Surrogate-model predictions

According to ML-r²SCAN+rVV10, Pmn21 TaIrTe4(001) on Fm-3m CoSi2(111) has a work of separation of 0.6 J/m².
At the ML-r²SCAN+rVV10 level, cubic LaZn(110) on an orthorhombic NiSi(111) substrate shows a work of separation of 2.9 J/m².
At the ML-r²SCAN+rVV10 level, I4/m Zr5Te4(100) on R-3m KLaO2(10-14) (remark: this method failed a lab check: work of separation) shows a work of separation of 0.3 J/m².
At the ML-r²SCAN+rVV10 level, cubic FeNi3(100) on a rhombohedral CsICl2(10-11) substrate (remark: this method failed a lab check: work of separation) shows a work of separation of 1.9 J/m².
According to ML-r²SCAN+rVV10, a Na(110) coating on TiC(001) (remark: this method has passed no lab check, and failed one on pairs that react) has a work of separation of 0.9 J/m².
At the ML-r²SCAN+rVV10 level, cubic Si(110) on a chalcopyrite CaGeN2(110) substrate shows a work of separation of 2 J/m².
According to ML-r²SCAN+rVV10, rhombohedral Fe2O3(0001) on an orthorhombic BiTaO4(010) substrate has a work of separation of 1.1 J/m².
According to ML-r²SCAN+rVV10, cubic LaS(100) on a cubic InAs(110) substrate (remark: this method failed a lab check: work of separation) has a work of separation of 1.1 J/m².
At the ML-r²SCAN+rVV10 level, cubic LaPt2(111) on an orthorhombic BeSiN2(100) substrate (remark: this method failed a lab check: work of separation) shows a work of separation of 3.1 J/m².
According to ML-r²SCAN+rVV10, cubic TmAu(111) on a CsCl-type HoRh(111) substrate has a work of separation of 3.5 J/m².
At the ML-r²SCAN+rVV10 level, cubic CoSi(100) on a hexagonal AuSn(10-10) substrate shows a work of separation of 1.8 J/m².
At the ML-r²SCAN+rVV10 level, face-centered cubic Pd(111) on a cubic Nb3Pt(110) substrate shows a work of separation of 5.1 J/m².
At the ML-r²SCAN+rVV10 level, body-centered cubic Na(100) on an orthorhombic Ca2Si(100) substrate (remark: this method failed a lab check: work of separation) shows a work of separation of 0.6 J/m².
At the ML-r²SCAN+rVV10 level, trigonal ZrTe2(0001) on a rhombohedral RbHoS2(0001) substrate (remark: this method failed a lab check: work of separation) shows a work of separation of 0.3 J/m².
According to ML-r²SCAN+rVV10, monoclinic Ni5Ge3(100) on a tetragonal Nb4N5(100) substrate has a work of separation of 2.7 J/m².
According to ML-r²SCAN+rVV10, P-3m1 La2O3(01-11) on R-3m TlErS2(0001) has a work of separation of 0.4 J/m².
At the ML-r²SCAN+rVV10 level, cubic YMg(110) on an orthorhombic HfSi(001) substrate shows a work of separation of 2.4 J/m².
At the ML-r²SCAN+rVV10 level, α-Ta(110) on a hexagonal CuS(0001) substrate shows a work of separation of 4.2 J/m².
At the ML-r²SCAN+rVV10 level, Li(110) on HfO2(101) (tetragonal zirconia structure) (remark: this method failed a lab check: a work of adhesion's change between two substrates) shows a work of separation of 1.4 J/m².
According to ML-r²SCAN+rVV10, NaCl-type ThP(100) on a CrB-type TaB(111) substrate has a work of separation of 2.4 J/m².
According to ML-r²SCAN+rVV10, Sc(0001) on B-ended ReB2(0001) (rhenium diboride structure) (remark: this method has passed no lab check, and failed one on pairs that react) has a work of separation of 5.1 J/m².
At the ML-r²SCAN+rVV10 level, R-3m Y2C(0001) on P63mc BeO(0001)A (remark: this method failed a lab check: work of separation) shows a work of separation of 2.4 J/m².
According to ML-r²SCAN+rVV10, hexagonal Ru(0001) on an InSe(0001) (P63/mmc) substrate (remark: this method failed a lab check: work of separation) has a work of separation of 1.2 J/m².
According to ML-r²SCAN+rVV10, Fm-3m ScAs(100) on P4/nmm TmOI(001) (remark: this method failed a lab check: work of separation) has a work of separation of 0.5 J/m².
According to ML-r²SCAN+rVV10, hexagonal WN(0001) on an orthorhombic ScSi(111) substrate has a work of separation of 4.5 J/m².
According to ML-r²SCAN+rVV10, NaCl-type InTe(100) on a hexagonal ScB2(11-20) substrate has a work of separation of 1.6 J/m².
According to ML-r²SCAN+rVV10, tetragonal Ti5Si4(001) on a pyrite-type PdSb2(100) substrate has a work of separation of 2.5 J/m².
At the ML-r²SCAN+rVV10 level, cubic YIr2(111) on an orthorhombic BaPd(010) substrate shows a work of separation of 2.1 J/m².
According to ML-r²SCAN+rVV10, cubic Nb3Ge(100) on a rhombohedral LaAlO3(01-12) substrate (remark: this method failed a lab check: work of separation) has a work of separation of 2.6 J/m².
According to ML-r²SCAN+rVV10, hexagonal Zr(10-11) on an orthorhombic FeP2(101) substrate (remark: this method failed a lab check: work of separation) has a work of separation of 4.7 J/m².
At the ML-r²SCAN+rVV10 level, Cu3Au-type HfIr3(100) on a face-centered cubic Pt(111) substrate shows a work of separation of 5.6 J/m².
At the ML-r²SCAN+rVV10 level, orthorhombic inverse perovskite Sr3SiO(010) on a rhombohedral AlF3(01-12) substrate shows a work of separation of 1.4 J/m².